ML estimates for real and hypothetical materials (not simulated directly).

We ran ML-r2SCAN+U and HSE06 on Co(SiO)$_2$(PO$_4$)$_2$ (space group P2$_1$/c) and found that its high-frequency relative permittivity is 2.47.

We ran ML-HSE06 on LiMnAlF$_6$ (space group P$\bar{3}$1c) and found that its high-frequency relative permittivity is 2.05.